{"formula": "FrYbGa4H16", "sg": "C2/c", "xc": "ML-r2SCAN shifted to the HSE06 gap", "efficiency of an ideal solar cell 0.5 μm thick by direct absorption [%]": 0.1}
{"formula": "C16H20CuN14", "sg": "P-1", "xc": "ML-r2SCAN+rVV10 shifted to the HSE06 gap", "efficiency of an ideal solar cell 0.5 μm thick by direct absorption [%]": 0.3}
{"formula": "HoCoO3", "sg": "C2/m", "xc": "ML-r2SCAN+U shifted to the HSE06 gap", "efficiency of an ideal solar cell 0.5 μm thick by direct absorption [%]": 2.0}
{"formula": "Al2La3SbO9", "sg": "C2/m", "xc": "ML-r2SCAN+U shifted to the HSE06 gap", "efficiency of an ideal solar cell 0.5 μm thick by direct absorption [%]": 0.2}
{"formula": "Sr2GeSe4", "sg": "P21/c", "xc": "ML-r2SCAN+rVV10 shifted to the HSE06 gap", "efficiency of an ideal solar cell 0.5 μm thick by direct absorption [%]": 11.2}
{"formula": "VAmNaRbO5", "sg": "P4/nmm", "xc": "ML-r2SCAN shifted to the HSE06 gap", "efficiency of an ideal solar cell 0.5 μm thick by direct absorption [%]": 1.5}
{"formula": "ordered K1.5Cs0.5AgAs", "sg": "Pm", "xc": "ML-r2SCAN+rVV10 shifted to the HSE06 gap", "efficiency of an ideal solar cell 0.5 μm thick by direct absorption [%]": 19.0}
{"formula": "Pu2HfK2S6", "sg": "C2/m", "xc": "ML-r2SCAN+rVV10 shifted to the HSE06 gap", "efficiency of an ideal solar cell 0.5 μm thick by direct absorption [%]": 11.1}
{"formula": "TiTaO7P", "sg": "Pc", "xc": "ML-r2SCAN shifted to the HSE06 gap", "efficiency of an ideal solar cell 0.5 μm thick by direct absorption [%]": 0.0}
{"formula": "Ni3Fe6GaLi5O16", "sg": "P-1", "xc": "ML-r2SCAN+U shifted to the HSE06 gap", "efficiency of an ideal solar cell 0.5 μm thick by direct absorption [%]": 2.2}
{"formula": "RhCaF5", "sg": "Immm", "xc": "ML-r2SCAN+U shifted to the HSE06 gap", "efficiency of an ideal solar cell 0.5 μm thick by direct absorption [%]": 0.8}
{"formula": "Cs16SbAs3S2", "sg": "I4mm", "xc": "ML-r2SCAN+rVV10 shifted to the HSE06 gap", "efficiency of an ideal solar cell 0.5 μm thick by direct absorption [%]": 19.5}
{"formula": "SnAl3Li3Sr2O7", "sg": "I4/mmm", "xc": "ML-r2SCAN+rVV10 shifted to the HSE06 gap", "efficiency of an ideal solar cell 0.5 μm thick by direct absorption [%]": 9.0}
{"formula": "Mg4LiS4Cl", "sg": "I4/mmm", "xc": "ML-r2SCAN+rVV10 shifted to the HSE06 gap", "efficiency of an ideal solar cell 0.5 μm thick by direct absorption [%]": 0.0}
{"formula": "Ni7UO16B4", "sg": "Pnnm", "xc": "ML-r2SCAN+U shifted to the HSE06 gap", "efficiency of an ideal solar cell 0.5 μm thick by direct absorption [%]": 7.8}
{"formula": "Li6O5AsBr", "sg": "F-43m", "xc": "ML-r2SCAN shifted to the HSE06 gap", "efficiency of an ideal solar cell 0.5 μm thick by direct absorption [%]": 0.0}
{"formula": "AlFe2(PO4)3", "sg": "R-3c", "xc": "ML-r2SCAN+U shifted to the HSE06 gap", "efficiency of an ideal solar cell 0.5 μm thick by direct absorption [%]": 0.7}
{"formula": "SnInSr5IBr14", "sg": "C2/m", "xc": "ML-r2SCAN shifted to the HSE06 gap+SOC", "efficiency of an ideal solar cell 0.5 μm thick by direct absorption [%]": 2.6}
{"formula": "Li4LuC3O9F", "sg": "Cc", "xc": "ML-r2SCAN shifted to the HSE06 gap", "efficiency of an ideal solar cell 0.5 μm thick by direct absorption [%]": 0.0}
{"formula": "Cd3PBr2Cl", "sg": "Pm", "xc": "ML-r2SCAN+rVV10 shifted to the HSE06 gap", "efficiency of an ideal solar cell 0.5 μm thick by direct absorption [%]": 14.0}
{"formula": "BiSbSe3", "sg": "P21/m", "xc": "ML-r2SCAN+rVV10 shifted to the HSE06 gap", "efficiency of an ideal solar cell 0.5 μm thick by direct absorption [%]": 20.6}
{"formula": "BaYNbO5", "sg": "C2/c", "xc": "ML-r2SCAN shifted to the HSE06 gap+SOC", "efficiency of an ideal solar cell 0.5 μm thick by direct absorption [%]": 0.0}
{"formula": "Li2WO6Se", "sg": "P2_1/c", "xc": "ML-r2SCAN shifted to the HSE06 gap", "efficiency of an ideal solar cell 0.5 μm thick by direct absorption [%]": 0.0}
{"formula": "PuLa2Na3Se6", "sg": "C2/m", "xc": "ML-r2SCAN+rVV10 shifted to the HSE06 gap", "efficiency of an ideal solar cell 0.5 μm thick by direct absorption [%]": 5.0}